Estimates for ideal, clean interfaces

Cmc21 Rb2S3(010) on Cmce Bi2TeO6(010); ML-predicted r²SCAN+rVV10; work of separation 0.81 J/m2
R-3m KPrO2(0001)/Fm-3m Cs2GeF6(110); ML-predicted r²SCAN+rVV10; work of separation 0.35 J/m2
I-42d AgAlS2(110)/Pnma Ca2Sn(001); ML-predicted r²SCAN+rVV10; work of separation 1.24 J/m2
Pm-3m TiIr3(110) on P42/mnm Ti2N(110); ML-predicted r²SCAN+rVV10; work of separation 5.81 J/m2
P4/mmm FeNi(001)/R-3 Pd20Te7(11-20); ML-predicted r²SCAN+rVV10; work of separation 3.04 J/m2
P63mc MoN(10-10)/Pm-3m LuMg(100); ML-predicted r²SCAN+rVV10; work of separation 3.56 J/m2
Tl(0001) on top of ReB2(10−10); ML-predicted r²SCAN+rVV10 (remark: this method has passed no lab check, and failed one on pairs that react); work of separation 2.08 J/m2
I4/mmm MoSi2(101)/Fm-3m YH2(111); ML-predicted r²SCAN+rVV10; work of separation 2.1 J/m2
Ru(0001) on top of WSi2(101); ML-predicted r²SCAN+rVV10 (remark: this method has passed no lab check, and failed one on pairs that react); work of separation 4.6 J/m2
Pm-3m HoTl(100)/Pnnm FeP2(010); ML-predicted r²SCAN+rVV10 (remark: this method failed a lab check: work of separation); work of separation 3.13 J/m2
Al3Sc(111) on top of Ti-terminated Ti2AlN(0001); ML-predicted r²SCAN+rVV10 (remark: this method has passed no lab check, and failed one on pairs that react); work of separation 3.82 J/m2
Pm-3m ScAl3(111) on Fm-3m LaS(100); ML-predicted r²SCAN+rVV10; work of separation 1.31 J/m2
Li(110) on top of polar orthorhombic hafnia-type HfO2(110); ML-predicted r²SCAN+rVV10 (remark: this method failed a lab check: a work of adhesion's change between two substrates); work of separation 1.61 J/m2
Pt3Sn(111) on top of Mo-terminated SrMoO3(001); ML-predicted r²SCAN+rVV10 (remark: this method has passed no lab check, and failed one on pairs that react); work of separation 1.86 J/m2
P-421m BaSe3(100)/F-43m ZnTe(111)B; ML-predicted r²SCAN+rVV10; work of separation 0.55 J/m2
R3m Sb2TeSe2(0001)/F-43m ZnSe(111)B; ML-predicted r²SCAN+rVV10; work of separation 0.39 J/m2
Pm-3m LaMg(100)/I41/a SrWO4(001); ML-predicted r²SCAN+rVV10 (remark: this method failed a lab check: work of separation); work of separation 2.21 J/m2
I41md NbP(001)/Cmc21 K2Se3(010); ML-predicted r²SCAN+rVV10 (remark: this method failed a lab check: work of separation); work of separation 2.78 J/m2
Fm-3m La(111)/R-3c Cr2O3(0001); ML-predicted r²SCAN+rVV10 (remark: this method failed a lab check: work of separation); work of separation 3.15 J/m2
Cmcm CrB(010)/Fm-3m Cu(100); ML-predicted r²SCAN+rVV10; work of separation 3.56 J/m2
Fm-3m Co2FeAl(111) on P63/mmc TiSe(10-10); ML-predicted r²SCAN+rVV10; work of separation 3 J/m2
Al(001) on top of V2C(110); ML-predicted r²SCAN+rVV10 (remark: this method has passed no lab check, and failed one on pairs that react); work of separation 3.84 J/m2
P-6m2 WC(11-20)/Fm-3m HoTe(100); ML-predicted r²SCAN+rVV10; work of separation 2.15 J/m2
P63/mmc Ti2GaN(0001)/R-3m RbHoS2(0001); ML-predicted r²SCAN+rVV10 (remark: this method failed a lab check: work of separation); work of separation 0.37 J/m2